Estimates for ideal, clean interfaces

ML-r2SCAN+rVV10 predicts that F-43m LuNiSb(110) on Fd-3m MgRh2O4(100) has an ideal work of separation of 3.6 J/m^2. ML-r2SCAN+rVV10 predicts that P42/mnm IrO2(101) on P6/mmm ZrB2(11-20) has an ideal work of separation of 4.1 J/m^2. ML-r2SCAN+rVV10 gives a Pt(100) (Fm-3m)/TiAl(110) (P4/mmm) stack an ideal work of separation of 6.5 J/m^2. ML-r2SCAN+rVV10 predicts that a Be(10-11) (P63/mmc)/InSb(111)A (F-43m) stack (remark: this method failed a lab check: work of separation) has an ideal work of separation of 1.2 J/m^2. ML-r2SCAN+rVV10 predicts that a film of Mo(110) on NiSi(011) (MnP structure) (remark: this method has passed no lab check, and failed one on pairs that react) has an ideal work of separation of 4 J/m^2. ML-r2SCAN+rVV10 predicts that an IrF3(10-14) (R-3c)/SrGd2O4(001) (Pnma) stack has an ideal work of separation of 2.8 J/m^2. ML-r2SCAN+rVV10 gives a LuPO4(100) (I41/amd)/KBr(110) (Fm-3m) stack an ideal work of separation of 0.5 J/m^2. ML-r2SCAN+rVV10 gives a PtS(110) (P42/mmc)/YVO4(110) (I41/amd) stack an ideal work of separation of 0.7 J/m^2.